MgSb2O6(001) [P4_2/mnm] on top of Cu(100) [Fm-3m] by ML-r2SCAN+rVV10 (remark: this method failed a lab check) → work of separation 2.27 J/m²
Y2C(0001) [R-3m] on top of CrSi2(10-10) [P6_222] by ML-r2SCAN+rVV10 (remark: this method failed a lab check) → work of separation 3.04 J/m²
TiAl3(001) [I4/mmm] on top of BaTiO3(010) [Amm2] by ML-r2SCAN+rVV10 (remark: this method failed a lab check) → work of separation 1.81 J/m²
CaHI(001) [P4/nmm] on top of TiSi(001) [Pnma] by ML-r2SCAN+rVV10 (remark: this method failed a lab check) → work of separation 0.40 J/m²
Pm-3m Ti3AlC(100) on I-4 Cu2ZnSnSe4(001), fit 2 by ML-r2SCAN+rVV10 (remark: this method failed a lab check) → work of separation 2.53 J/m²
P63/mmc Lu(10-10) on Pbca HfO2(010) by ML-r2SCAN+rVV10 (remark: this method failed a lab check) → work of separation 2.78 J/m²
Cr3C2(001) [Pnma] on top of BaTiO3(110) [P4mm] by ML-r2SCAN+rVV10 (remark: this method failed a lab check) → work of separation 2.08 J/m²
CdZnTe2(100) [P-4m2] [zincblende (110)] on top of SiC2N4(110) [Pn-3m] by ML-r2SCAN+rVV10 (remark: this method failed a lab check) → work of separation 0.33 J/m²
CuGaSe2(110) [I-42d] on top of Ga2Te5(121) [I4/m] by ML-r2SCAN+rVV10 (remark: this method failed a lab check) → work of separation 0.46 J/m²
P4/mmm MnIr(112) on C2/m CuNbO3(110) by ML-r2SCAN+rVV10 (remark: this method failed a lab check) → work of separation 2.09 J/m²
LiI(100) [Fm-3m] on top of La2O3(0001) [P-3m1], lattice match 2 by ML-r2SCAN+rVV10 (remark: this method failed a lab check) → work of separation 0.59 J/m²
P4mm BaTiO3(100) on Fd-3m Co3O4(110) by ML-r2SCAN+rVV10 (remark: this method failed a lab check) → work of separation 1.83 J/m²
Rb2PtC2(10-10) [P-3m1] on top of Co2Si(001) [Pnma] by ML-r2SCAN+rVV10 (remark: this method failed a lab check) → work of separation 0.79 J/m²
Im-3m W(100) on F-43m GaSb(100) by ML-r2SCAN+rVV10 (remark: this method failed a lab check) → work of separation 3.74 J/m²
P6/mmm YGa2(10-11) on I4/mcm FeSn2(110) by ML-r2SCAN+rVV10 (remark: this method failed a lab check) → work of separation 1.89 J/m²
Co2Si(100) [Pnma] on top of InGaN2(110) [Pmc2_1] [wurtzite (10-10)] by ML-r2SCAN+rVV10 (remark: this method failed a lab check) → work of separation 3.12 J/m²